formula & symmetry & system & theory & remark & result \\
\hline
H$_{33}$C$_{27}$N$_{16}$Cl & P4$_{3}$2$_{1}$2, No. 96 & - & ML-r2SCAN+rVV10 & - & conduction-band effective mass 8.8 m0 \\
YAuO$_{3}$ & Pbcm, No. 57 & - & ML-r²SCAN & - & bulk elastic modulus 135 GPa \\
SrYNi & Cmcm, No. 63 & (010) slab & ML-RPBE & - & RPBE ΔE$_{ads}$(*H) -0.57 eV \\
Re(0001)/BaSO$_{4}$(001) (baryte type) stack & - & - & ML-r2SCAN+rVV10 with HSE06 band edges & - & φ$_{Bn}$ 3.84 eV \\
non-crystalline Al$_{0.75}$Zr$_{0.25}$O$_{1.083}$N$_{0.361}$ & - & - & ML-r²SCAN & a learned potential made the glass & low-frequency dielectric constant 13.2 \\
wayneburnhamite (Ca$_{2}$Pb$_{3}$Si$_{3}$O$_{11}$) & - & - & ML-r²SCAN & - & formation energy per atom -2.60 eV/atom \\
ZrTi5 & C2/c & - & ML-r²SCAN & - & plasma frequency 2.65 eV \\
Ag$_{2}$HgTiSe$_{4}$ & Pmn2$_{1}$, No. 31 & Ag$_\text{Hg}$ & ML-r2SCAN+rVV10 with HSE06 band edges & further charges may be stable & E(0/−1) - E$_{VBM}$ 0.07 eV \\
rhombohedral Ni$_{3}$Se$_{2}$(01-12)/rhombohedral YOF(0001) & - & - & ML-r2SCAN+rVV10 with HSE06 band edges & this method failed a lab check & φ$_{Bn}$ 3.79 eV \\
HfCr$_{2}$CP & Cmcm, No. 63 & - & ML-r2SCAN, quasi-harmonic to first order & - & r2SCAN-calculated average linear thermal expansivity at T = 300 K 7.3 10⁻⁶/K \\
zirconium monosilicide (ZrSi) & Cmcm, No. 63 & migration of the Si interstitial, path: the easiest & ML-r2SCAN on a learned potential's paths & - & E$_{m}$ 1.19 eV \\
VIr3 on AlGaN2(000-1) & - & - & ML-r2SCAN with HSE06 band edges & this method failed a lab check & φ$_{Bn}$ 2.10 eV \\
a-Fe$_{61}$W$_{16}$Ta$_{11}$B$_{12}$ & - & - & ML-r²SCAN & a learned potential made the glass; the modulus is about 15% above a fully relaxed glass's & E 172 GPa \\
Cd$_{2}$SnSiP$_{4}$ & I-4, No. 82 & Sr$_\text{P}$ & ML-DD-RSH-CAM & further charges may be stable & E(0/−1) - E$_{VBM}$ 1.22 eV \\
non-crystalline (Nb$_{2}$O$_{5}$)$_{0.429}$(SiO$_{2}$)$_{0.371}$(HfO$_{2}$)$_{0.2}$ & - & - & ML-r2SCAN+rVV10 & a learned potential made the glass & E 69 GPa \\
SrNd$_{2}$Bi$_{2}$O$_{7}$ & I4/mmm, No. 139 & (001) slab & ML-r2SCAN+rVV10 & 4f levels left out & ionization energy 4.25 eV \\